A machine-learned model estimated all of the following values to approximate the stated functional; they are not calculations or measurements. Some random noise has been added.

Q: What is the ML-estimated HSE06 stepwise interstitial binding energy for the H_i defect attached to a monovacancy with three Bi substituted in its first shell in Ge (remark: all defects neutral)? A: 2.0 eV.
ML-estimated HSE06 | the nearest-neighbour configuration of H occupying one Ge site and a substitutional Sr atom in Ge (Fd-3m) (remark: all defects neutral) | defect-defect binding energy | 2.66 eV
Next is an interstitial Cl atom attached to a vacancy whose nearest neighbours include four P in Ge, where ML-estimated HSE06 puts the sequential binding energy (energy with which the preformed neutral cluster holds one further neutral interstitial) at about 2.26 eV.
What does ML-estimated HSE06 give for the defect-pair binding energy of the Pd_i defect immediately neighbouring one Zn atom in place of a host Si atom in silicon (remark: all defects neutral)? 2.19 eV.
We report the ML-estimated HSE06 neutral-pair binding energy for the Zn_i defect in the first coordination shell of an interstitial Fe atom in SiGe (F-43m) as 1.3 eV.
The short answer is that the ML-estimated HSE06 interstitial-to-cluster binding energy for the defect in silicon made by adding a single Zn interstitial to the BV cluster (remark: all defects neutral) is 5.2 eV.
With the ML-estimated HSE06 functional, the binding energy of the added interstitial for an interstitial Co atom held at a vacant site bordered by four Ga in substitutional positions in Si (remark: all defects neutral) works out to about 1.76 eV.
For a single Ru atom replacing Ge paired with the C-on-Ge substitution at nearest-neighbour distance in Ge (Fd-3m), we find the ML-estimated HSE06 binding energy (cost of moving the two defects far apart, all species neutral) to be 0.4 eV.
What does ML-estimated HSE06 give for the pair binding energy (energy of the isolated neutral defects minus that of the neutral pair) of substitutional Fe on the Si site and substitutional Al on the Si site on neighbouring sites in SiGe (F-43m)? 0.3 eV.
If you need the incremental binding energy (separate cluster and interstitial minus the combined complex, all neutral) for a vacancy whose nearest neighbours include two Sb in silicon with a single Hf interstitial attached, ML-estimated HSE06 gives 2.6 eV.
Method: ML-estimated HSE06; property: defect-pair binding energy; structure: Zn occupying one Si site adjacent to the Ba-on-Si substitution in SiGe (remark: all defects neutral); value: 0.5 eV.
The ML-estimated HSE06 functional places the defect binding energy (pair and separate parts all uncharged, positive means bound) for a defect pair in Ge with Cr substituting for Ge next to C on the Ge sublattice at 0.91 eV.
Turning to the Al_Ge substitutional defect and a substitutional Na atom side by side in germanium, the ML-estimated HSE06 neutral binding energy (referenced to the two isolated neutral defects, positive if pairing is favoured) amounts to about 0.7 eV.
